Estimates, from a fitted model

For each compound: ML-estimated Debye temperature [K]; ML-estimated tensile modulus [GPa]
LaCuWO is 249 120
YTl3O6 is 297 120
SnAg2BaTe2Se2 is 149 34
F2 is 157 9
Pt2CrCeSe8 is 217 66
CaSi3 is 511 120
Nd2LiAlSi2 is 369 120
Ga2FeZr6 is 297 140
Ho0.7Tm0.3Ir is 242 140
Nd0.3La0.7VO4 is 378 110
LaPPt2 is 225 120
Li2.06Mn0.6Ni5B2 (P4/mbm, tetragonal) is 432 160
SrCoBi2 is 175 64
Cd1.36Ni15.64O15 is 544 210
MoTaNbP is 398 320
Fe2EuSb2 is 201 65
Ga3Na7O8 is 425 78
NbCrO is 503 290
Ta0.4Nb20Ru5.7Ge3.9 is 404 260
La5P3 is 250 90
Mo4Fe2RuZr9 is 286 120
CoTiGe2 (Immm, orthorhombic) is 427 200
Ni2Pt is 347 220
Co2SrSb2 is 222 77